CuGa2AsTe2 in I-4m2, No. 119, (001) facet, from the bulk band edges by ML-r2SCAN+rVV10 → VBM depth below vacuum 4.43 eV
SrZnS2 in P1, (011) surface, from the bulk band edges by ML-r2SCAN+rVV10 → VBM depth below vacuum 5.45 eV
MgV3O8 in Iba2, No. 45, (110) facet, from the bulk band edges by ML-HSE → VBM depth below vacuum 7.37 eV
ordered Na0.75Li0.25FeO3 in R3, No. 146, (3-1-21) facet, from the bulk band edges by ML-r²SCAN → VBM depth below vacuum 6.09 eV
InCoF6 in R-3, No. 148, (10-11) facet, from the bulk band edges by ML-HSE → VBM depth below vacuum 11.37 eV
Bi2(SnO3)3 in P21/c, No. 14, (100) facet, from the bulk band edges by ML-HSE → VBM depth below vacuum 6.18 eV
LaGaF6 in R-3m, (01-15) surface, from the bulk band edges by ML-r²SCAN → VBM depth below vacuum 9.61 eV
La3AgSnSe7 in P63, (10-10) surface, from the bulk band edges by ML-HSE → VBM depth below vacuum 5.78 eV